These calculated values have been blurred a little, so none is exact.

According to approximate HSE06 + SOC, the band offset CBM(ZnS0.0625Te0.9375) − CBM(CdS0.6875Te0.3125) for CdS0.6875Te0.3125/ZnS0.0625Te0.9375 on a (001) ZnTe substrate equals about 1.1 eV.
The binding energy Eb (Ta_Hf• + H_i′ ⇌ (Ta_Hf–H_i)×, positive = bound) for the complex formed by the H interstitial and a Ta substitutional on Hf in polar orthorhombic HfO2 (Pca2_1), according to approximate PBE0, is about 0.31 eV.
The table lists the approximate r2SCAN binding energy Eb (F_O• + V_Zr′′′′ ⇌ (F_O–V_Zr)′′′, positive = bound) for the complex formed by a Zr vacancy and a F substitutional on O in monoclinic ZrO2 (remark: F_O–v_Zr can rearrange into a lower defect; v_Zr can rearrange into a lower defect) as 1.69 eV.
The approximate HSE06 prediction for the trap level Et − Ev (1+/1-) of the complex formed by a Zn vacancy and an Al substitutional on Zn in zinc-blende ZnS (F-43m) (remark: the host may rearrange around Al_Zn–v_Zn(+1)) is about 0.62 eV.
This section concerns a Σ5 twist (100) grain boundary in Mo, second form, with its tight atom taken out, whose mean segregation energy ΔE_seg per point defect in approximate r²SCAN (VASP, on a learned potential's structure, coarse mesh) is -1.9 eV.
If you need the E_seg relative to the bulk for Ga for Si in plane 3 (site 2, with 4 Si as neighbours) at a contact of amorphous Ti0.50Si0.50 on Si, sample 1, approximate HSE06 + SOC gives -0.7 eV.
In the approximate r2SCAN description of C incorporated on the N sublattice at the Al0.25Ga0.75N-on-GaN(0001) interface (incorporated dose: 2.85x10^14 at/cm2), the energy change on moving the impurity from the interior of GaN to the interior of Al0.25Ga0.75N is 0.4 eV.
Approximate r²SCAN+rVV10 with HSE06 band edges Ec − EF at the interface for Fm-3m Th(111) on Pn-3m Cu2O(111) (remark: this method failed a lab check: a barrier's change between two metals on one substrate): 0.78 eV.
For the interface segregation energy E_seg with respect to bulk Si of the Si-on-Si0.75Ge0.25(001) heterojunction with Sn incorporated on an interfacial Ge or Si lattice site (incorporated dose: 0.41x10^14 at/cm2) (remark: the alloy is an ordered stand-in), approximate r2SCAN yields about -0.06 eV.
If you need the relative energy (Ge site in bulk-like Si0.75Ge0.25 vs. main interface site) for C replacing Ge or Si at the interface between Si0.75Ge0.25 and the Si(110) substrate (incorporated dose: 1.19x10^14 at/cm2) (remark: the alloy is an ordered stand-in), approximate r2SCAN gives 0.09 eV.
Within approximate r2SCAN, the upper-bound migration barrier for 3D percolation for Pd migration by the interstitial mechanism in ZrSiO4 (I41/amd, zircon-type, charge +2) comes to 2.43 eV.
